| Crystal | Space group | Functional | Interband contribution to ε$_{2}$ at 0.5 eV |
|---|---|---|---|
| Ho4 S1 Se3 | #65 | ML-r2SCAN+rVV10 | 54 |
| Ag3 La16 Pd9 Si4 | #25 | ML-DFT-r2SCAN | 63 |
| Ga7 Pt1 Sr2 | #115 | ML-DFT-r2SCAN | 64 |
| La3Mn2Al9 | Immm | ML-DFT-r2SCAN | 50 |